ML-r2SCAN+rVV10 shifted to the HSE06 gap gives triclinic Sb₄H₄ClCuN₂S [P1̄] a photon energy at which the direct absorption coefficient reaches 1 μm⁻¹ of 2.0 eV.
ML-r2SCAN+rVV10 shifted to the HSE06 gap gives triclinic Te₁₆H₁₉BrO₃ [P1̄] a photon energy at which the direct absorption coefficient reaches 1 μm⁻¹ of 1.6 eV.